Estimates for ideal, clean interfaces

compound	method	ideal work of separation (W_sep) [J m⁻²]
I4/mmm KAgO(101) on P3121 GeO2(10-10)	ML-predicted r2SCAN+rVV10	1.12
I4/mmm Ba2SnO4(001) on Fm-3m LiCl(100)	ML-predicted r2SCAN+rVV10	0.35